Predictions of a model fitted to DFT for materials that may not exist (not simulated directly).

Cs₆Cd₆Te₁₁ [No. 1] was studied in ML-r2SCAN shifted to the HSE06 gap + SOC, where its limiting efficiency of a 0.5-micrometre-thick solar cell based on the direct absorption spectrum equals 24.0 %. Within ML-r2SCAN+rVV10 shifted to the HSE06 gap, C₃H₆N₂O [No. 88] is found to have a limiting efficiency of a 0.5-micrometre-thick solar cell based on the direct absorption spectrum of 0.0 %. Na₄YSb₃S₈ [No. 166] was studied in ML-r2SCAN shifted to the HSE06 gap, where its limiting efficiency of a 0.5-micrometre-thick solar cell based on the direct absorption spectrum equals 12.9 %. Within ML-r2SCAN shifted to the HSE06 gap, Na₈InFe₃O₈F₄ [No. 1] is found to have a limiting efficiency of a 0.5-micrometre-thick solar cell based on the direct absorption spectrum of 0.0 %. InSbCl₆ [No. 14] was studied in ML-r2SCAN+rVV10 shifted to the HSE06 gap, where its limiting efficiency of a 0.5-micrometre-thick solar cell based on the direct absorption spectrum equals 0.0 %. Within ML-r2SCAN+U shifted to the HSE06 gap, Ca₂Fe₂Se₃SCl₂ [No. 1] is found to have a limiting efficiency of a 0.5-micrometre-thick solar cell based on the direct absorption spectrum of 16.2 %. Within ML-r2SCAN+rVV10 shifted to the HSE06 gap, RbTlHgBr₆ [No. 149] is found to have a limiting efficiency of a 0.5-micrometre-thick solar cell based on the direct absorption spectrum of 7.2 %. Within ML-r2SCAN+rVV10 shifted to the HSE06 gap, BaSrTiSe₄ [No. 11] is found to have a limiting efficiency of a 0.5-micrometre-thick solar cell based on the direct absorption spectrum of 6.5 %. Within ML-r2SCAN shifted to the HSE06 gap, BiMoO₄F [No. 14] is found to have a limiting efficiency of a 0.5-micrometre-thick solar cell based on the direct absorption spectrum of 0.0 %. LiLaMo3O8 [P3m1] was studied in ML-r2SCAN+U shifted to the HSE06 gap, where its limiting efficiency of a 0.5-micrometre-thick solar cell based on the direct absorption spectrum equals 15.4 %. Within ML-r2SCAN shifted to the HSE06 gap, Mg(HF)(AsF₆)₂ [No. 14] is found to have a limiting efficiency of a 0.5-micrometre-thick solar cell based on the direct absorption spectrum of 0.0 %. C15B10N4O2 [P-1] was studied in ML-r2SCAN+rVV10 shifted to the HSE06 gap, where its limiting efficiency of a 0.5-micrometre-thick solar cell based on the direct absorption spectrum equals 23.3 %. Within ML-r2SCAN+rVV10 shifted to the HSE06 gap, Na₆SrBr₈ [No. 225] is found to have a limiting efficiency of a 0.5-micrometre-thick solar cell based on the direct absorption spectrum of 0.0 %. Within ML-r2SCAN shifted to the HSE06 gap, CaMnHf2Se6 [P-31m] is found to have a limiting efficiency of a 0.5-micrometre-thick solar cell based on the direct absorption spectrum of 16.9 %. Within ML-r2SCAN shifted to the HSE06 gap, Ba₂RuF₆ [No. 64] is found to have a limiting efficiency of a 0.5-micrometre-thick solar cell based on the direct absorption spectrum of 0.2 %. Within ML-r2SCAN+rVV10 shifted to the HSE06 gap, RbK₂InCl₄ [No. 10] is found to have a limiting efficiency of a 0.5-micrometre-thick solar cell based on the direct absorption spectrum of 0.0 %. Within ML-r2SCAN+rVV10 shifted to the HSE06 gap, C₁₅H₁₁NbOS₂ [No. 88] is found to have a limiting efficiency of a 0.5-micrometre-thick solar cell based on the direct absorption spectrum of 4.8 %. Li₃InTe₃As₂S₃ [No. 166] was studied in ML-r2SCAN+rVV10 shifted to the HSE06 gap, where its limiting efficiency of a 0.5-micrometre-thick solar cell based on the direct absorption spectrum equals 20.1 %. MnFe₃Se₄ [No. 8] was studied in ML-r2SCAN shifted to the HSE06 gap, where its limiting efficiency of a 0.5-micrometre-thick solar cell based on the direct absorption spectrum equals 20.8 %. Within ML-r2SCAN shifted to the HSE06 gap, MgAgNiF₆ [No. 1] is found to have a limiting efficiency of a 0.5-micrometre-thick solar cell based on the direct absorption spectrum of 19.4 %. Within ML-r2SCAN+rVV10 shifted to the HSE06 gap, Hg(PF6)Br [P1] is found to have a limiting efficiency of a 0.5-micrometre-thick solar cell based on the direct absorption spectrum of 1.0 %. TcAsSe [No. 198] was studied in ML-r2SCAN shifted to the HSE06 gap, where its limiting efficiency of a 0.5-micrometre-thick solar cell based on the direct absorption spectrum equals 25.5 %. Within ML-r2SCAN+rVV10 shifted to the HSE06 gap, K₂Si₃Sb₆Se₂₄ [No. 160] is found to have a limiting efficiency of a 0.5-micrometre-thick solar cell based on the direct absorption spectrum of 21.6 %. AgNi₂TeO₆ [No. 158] was studied in ML-r2SCAN+U shifted to the HSE06 gap, where its limiting efficiency of a 0.5-micrometre-thick solar cell based on the direct absorption spectrum equals 28.7 %. C₁₀H₁₆ClN [No. 4] was studied in ML-r2SCAN+rVV10 shifted to the HSE06 gap, where its limiting efficiency of a 0.5-micrometre-thick solar cell based on the direct absorption spectrum equals 0.0 %. C₅H₆BrNO₄S [No. 14] was studied in ML-r2SCAN+rVV10 shifted to the HSE06 gap, where its limiting efficiency of a 0.5-micrometre-thick solar cell based on the direct absorption spectrum equals 0.0 %. Within ML-r2SCAN+U+rVV10 shifted to the HSE06 gap, Rb₃TlMnCl₆ [No. 5] is found to have a limiting efficiency of a 0.5-micrometre-thick solar cell based on the direct absorption spectrum of 0.0 %. Within ML-r2SCAN+rVV10 shifted to the HSE06 gap, Se2I2O11 [Pna21] is found to have a limiting efficiency of a 0.5-micrometre-thick solar cell based on the direct absorption spectrum of 0.0 %. CaMgSi₂As₄ [No. 82] was studied in ML-r2SCAN shifted to the HSE06 gap, where its limiting efficiency of a 0.5-micrometre-thick solar cell based on the direct absorption spectrum equals 16.6 %. C8H16HgN6Se2 [C2/c] was studied in ML-r2SCAN+rVV10 shifted to the HSE06 gap, where its limiting efficiency of a 0.5-micrometre-thick solar cell based on the direct absorption spectrum equals 0.0 %. RbKO [No. 62] was studied in ML-r2SCAN shifted to the HSE06 gap, where its limiting efficiency of a 0.5-micrometre-thick solar cell based on the direct absorption spectrum equals 1.2 %. Cs₃BiZn₂O₆ [No. 6] was studied in ML-r2SCAN+U shifted to the HSE06 gap, where its limiting efficiency of a 0.5-micrometre-thick solar cell based on the direct absorption spectrum equals 9.1 %.